Estimates from a network trained on simulations (not calculations):

| Compound | Functional | Work of adhesion W_adh for rigid separation [J m-2] |
|---|---|---|
| monolayer InSe on Ag(111) | ML-r2SCAN+rVV10 | 0.59 |
| ML ZrNCl contacted by WSi2(110) | ML-r2SCAN+rVV10 | 0.38 |
| ML MoSe2 contacted by PdBi2 | ML-r2SCAN+rVV10 | 0.36 |
| ML h-BN contacted by VSe2 | ML-r2SCAN+rVV10 | 0.28 |
| monolayer SnSe on Al(110) | ML-r2SCAN+rVV10 | 1.04 |
| ML PtTe2 contacted by Au(110) | ML-r2SCAN+rVV10 | 1.11 |
| ML BiOCl contacted by WSi2(110) | ML-r2SCAN+rVV10 | 0.50 |
| ML BiOCl contacted by NiSi2(110) | ML-r2SCAN+rVV10 | 0.27 |